Surrogate-model predictions

Compound & Method & Remark & Ideal work of separation [J/m^2] \\
\hline
K2O(111)/KF(100) & ML-predicted r2SCAN+rVV10 & - & 0.27 \\
SiO2(110) (I-42d)/RbLuO2(10-14) & ML-predicted r2SCAN+rVV10 & - & 1.99 \\
Pm-3m ScRh3(111) on Cmcm InVO4(010) & ML-predicted r2SCAN+rVV10 & this method failed a lab check: work of separation & 2.06 \\
P63/mmc Zr3Al3C5(0001) on I4/mmm Ba2ZnN2(110) & ML-predicted r2SCAN+rVV10 & this method failed a lab check: work of separation & 1.53 \\
TaSb2(20-1)/Cu2CdGeTe4(110) & ML-predicted r2SCAN+rVV10 & this method failed a lab check: work of separation & 0.81 \\
Li(110) on SiC(10−10) (4H structure) & ML-predicted r2SCAN+rVV10 & this method failed its lab check & 2.88 \\
P42/nmc Nb4O5(100) on I4/mcm W5Si3(110) & ML-predicted r2SCAN+rVV10 & - & 3.76 \\
ZrSi(111)/tetragonal PbTiO3(210) & ML-predicted r2SCAN+rVV10 & this method failed a lab check: work of separation & 1.64 \\
InTe(111)/ZnAl2O4(111) & ML-predicted r2SCAN+rVV10 & this method failed a lab check: work of separation & 1.7 \\
ZrRh3(111)/NaCl(110) & ML-predicted r2SCAN+rVV10 & this method failed a lab check: work of separation & 0.83 \\
TiSb2(110)/Pd5B2(201) & ML-predicted r2SCAN+rVV10 & - & 2.58 \\
NbGa3(101)/YVO4(100) & ML-predicted r2SCAN+rVV10 & this method failed a lab check: work of separation & 0.87 \\
P63/mmc Ti3Al(10-10) on I41/amd YSi2(001) & ML-predicted r2SCAN+rVV10 & - & 3.51 \\
Ca3Ti2O7(110)/BiNbO4(010) & ML-predicted r2SCAN+rVV10 & - & 0.77 \\
AlB2(0001)/NbP(101) & ML-predicted r2SCAN+rVV10 & - & 3.01 \\
interface between Ta(110) and Ni2B(101) & ML-predicted r2SCAN+rVV10 & this method has passed no lab check, and failed one on pairs that react & 4.93 \\